Calculated results with some random noise added

* monoclinic HfO2, O monovacancy with a single Hf vacancy as its nearest neighbour: approximate HSE06 (remark: v_Hf(-4) may not be converged) complex binding energy for total charge -3 2.18 eV
* silicon, As atom occupying a Si site paired with Te in place of one Si atom: approximate HSE06 charge-neutral pair binding energy 0.45 eV
* 4H-carborundum, germanium substitutional on silicon next to a vanadium substitutional on silicon: approximate hybrid DFT (HSE06) binding energy Eb for (Ge_Si-vanadium_Si)⁺¹ from Ge_Si⁰ + vanadium_Si⁺¹ (energy cost of separating the pair) 0.06 eV
* monoclinic ZrO2, carbon substituting for oxygen beside a carbon atom occupying an oxygen site: approximate HSE06 (remark: a level of C_O–C_O may be missing) binding energy (attraction positive) for C_O(+1) + C_O(+3) → C_O–C_O(+4) 4.6 eV